{"compound": "CsAuSe", "space_group": "Pmma", "system": "(001) surface", "method": "ML-r²SCAN+rVV10", "E_surf [J/m²]": 0.26}
{"compound": "Ca3Ti2Ga2Ni2", "space_group": "Pnma", "system": "(101) surface", "method": "ML-r²SCAN", "E_surf [J/m²]": 0.93}
{"compound": "Ca2Pd3PtGa2", "space_group": "Pmc21", "system": "(012) surface", "method": "ML-r²SCAN", "E_surf [J/m²]": 1.10}
{"compound": "orthorhombic Ca2CoIr2(0 1 0)", "space_group": "Immm, orthorhombic", "method": "ML-r²SCAN+rVV10", "E_surf [J/m²]": 1.40}
{"compound": "orthorhombic Na3NbS4(1 3 2)", "space_group": "Fdd2, orthorhombic", "method": "ML-r²SCAN+rVV10", "E_surf [J/m²]": 0.39}
{"compound": "Ti4Ni3B2", "space_group": "Cmmm", "system": "(001) surface", "method": "ML-r²SCAN", "E_surf [J/m²]": 2.58}
{"compound": "cubic Zn2O(PO3)2(1 1 1)", "space_group": "Pa-3, cubic", "method": "ML-r²SCAN", "E_surf [J/m²]": 0.69}
{"compound": "Tb3Y2Nb15", "space_group": "R3m", "system": "(11-23) surface", "method": "ML-r²SCAN", "E_surf [J/m²]": 1.74}